Formula; Space group; Method; ε_1 at 633 nm
MgAgSn; No. 191; ML-DFT (r2SCAN); -16.4
SrGaSn₃; No. 107; ML-DFT (r2SCAN); 0.9